Machine-learning estimates, not calculations

formula, method, remark, W_sep [J/m²]
P42/mnm RuO2(101) on I4/m Nb5Se4(110), estimated r²SCAN+rVV10, -, 2.2
NaCl(100)/K2O(111), estimated r²SCAN+rVV10, -, 0.3
cubic La2O3(110)/NdScO3(100), estimated r²SCAN+rVV10, -, 1.6
Tl(0001) on top of TiB(101), estimated r²SCAN+rVV10, "this method has passed no lab check, and failed one on pairs that react", 1.8
NiGe(101)/HfMo2(110), estimated r²SCAN+rVV10, -, 4.1
Si3Ge(110) [diamond structure (100)]/CaZrO3(001), estimated r²SCAN+rVV10, -, 1.2
LaNi2(100)/B6O(01-12), estimated r²SCAN+rVV10, this method failed a lab check: work of separation, 3.8
F-43m ZnSe(110) on F-43m VFeSb(110), estimated r²SCAN+rVV10, -, 1.9
Cs(100)/FePt(100), estimated r²SCAN+rVV10, -, 1.5
I4/mmm SrGa4(103) on Pm-3m MgPd(110), estimated r²SCAN+rVV10, -, 1.9
In(001)/Sr4As2O(001), estimated r²SCAN+rVV10, this method failed a lab check: work of separation, 0.9
Hf5Ge3(10-10)/Bi2S3(100), estimated r²SCAN+rVV10, this method failed a lab check: work of separation, 2.6
δ-NbN(100)/In2Si2O7(010), estimated r²SCAN+rVV10, this method failed a lab check: work of separation, 2.1
Nb5N6(10-10)/HoTl(100), estimated r²SCAN+rVV10, -, 4.2
NiAl(110) on Si-ended V3Si(111) (A15 structure), estimated r²SCAN+rVV10, "this method has passed no lab check, and failed one on pairs that react", 3.3
ZrN(100)/K2PtS2(001), estimated r²SCAN+rVV10, this method failed a lab check: work of separation, 0.5